formula, symmetry, theory, m_e* [m_0]
CoNa2K2GeO4, No. 19, ML-r2SCAN, 1.10
BaV2O10P2, No. 43, ML-r²SCAN+U, 4.4
Zr2GdPrCl14, No. 14, ML-r²SCAN+rVV10, 19.8
Ge2SiS4, No. 14, ML-r²SCAN+rVV10, 0.88
Pt2Ni7Nd4O16, No. 58, ML-r²SCAN+U+rVV10, 2.61
Ni15CuKO30, No. 127, ML-r²SCAN+U, 3.3
Ba2MgS3, Pnma, ML-r²SCAN+rVV10, 0.53
BiGa2Cl6As, No. 29, ML-r2SCAN, 1.36